Neither calculated nor measured, every value below is a machine-learned model's estimate of what the named method would find. Some random noise has been added.

In this work, the defect-pair binding energy (all species neutral, positive for attraction) for the 1NN complex of interstitial Pd with the Te-on-Si substitution in silicon at the surrogate HSE06 level is 0.16 eV.
The surrogate HSE06 prediction for the binding energy (cost of moving the two defects far apart, all species neutral) of the nearest-neighbour configuration of an interstitial Zn atom and Bi substituting for Sc in bixbyite Sc2O3 is 1.1 eV.
In the surrogate r2SCAN+rVV10 description of the Bi(0001)/B-ended W2B(001) (CuAl2 structure) interface with S at a dose of 1.4e15 cm^-2 (remark: this method has passed no lab check, and failed one on pairs that react), the relaxed adhesion energy (work per area to split the interface, minimized over which surface keeps the impurity) is 0.5 J/m².
Using surrogate r2SCAN, we find that the relaxed separation work (lower of the values for leaving the impurity on the film or on the substrate) for orthorhombic perovskite-type YAlO3(010) coated with W(110), with S at a coverage of 0.69 ML at the boundary (remark: not checked against measurements) is 0.39 J/m².
The pairwise binding energy for one Ni atom in place of a host Hf atom as a nearest neighbour of the O vacancy in HfSiO4 (remark: all defects neutral), according to surrogate HSE06, is 5.2 eV.
Based on surrogate HSE06, the binding energy (energy released when two neutral defects form a neutral pair) for substitutional Zn on the Si site with Cu at an interstitial site as its nearest neighbour in SiGe (F-43m) is estimated at 1.5 eV.
The surrogate r2SCAN data give the segregation energy for the C interstitial at an interface site in the BaGe/Si(001) stack (remark: an idealized interface) as -1.2 eV.
The value we adopt for the surrogate HSE06 binding energy (neutral pair relative to its separate neutral parts, positive if bound) of the nearest-neighbour configuration of N occupying one Ge site and one Ca atom in place of a host Ge atom in Ge (Fd-3m) is about 2.3 eV.
The surrogate HSE06 result for the interstitial trapping energy of the Al2V complex in Ge (Fd-3m) after capturing an interstitial N atom (remark: all defects neutral) is about 4.3 eV.
For CuAu(101)/calcium hexaboride-type YB6(111) with 3/4 ML of Cr between film and substrate (remark: this method has passed no lab check, and failed one on pairs that react), the impurity-modified work of separation expected from surrogate r2SCAN+rVV10 is 3.4 J/m2.
Entry for interstitial Pd located at the Si(001)/NbCo2Ga boundary (remark: an idealized interface): surrogate r2SCAN segregation energy (negative when the best interface site is more stable than a site inside the semiconductor) = -1.4 eV.
Modelling Na substituting for Al adjacent to substitutional Nb on the Al site in AlAs with surrogate HSE06, one finds that the neutral-pair binding energy (positive when the pair is more stable than its separate neutral parts) is 2.3 eV.
Question: For rutile GeO2 with the Al-on-Ge substitution sitting right next to C at a site normally held by O, what is the binding energy (energy released when two neutral defects form a neutral pair) in surrogate HSE06? Answer: -0.5 eV.
For the nearest-neighbour configuration of a single O interstitial and one F atom in place of a host O atom in monoclinic HfO2, the pair dissociation energy (energy needed to split the neutral pair into isolated neutral defects) expected from surrogate HSE06 is about 3.93 eV.
In surrogate r2SCAN, the interfacial segregation energy (energy at the preferred interface site, taking the semiconductor interior as zero) associated with one Sn atom in place of a host Si atom at the CrGe/Si(111) interface (remark: an idealized interface) is -0.45 eV.
For a system consisting of the nearest-neighbour configuration of the Mn interstitial and Sb occupying one O site in ZnO (P63mc), the surrogate HSE06 pair binding energy (neutral charge states, negative if unbound) is 2.00 eV.
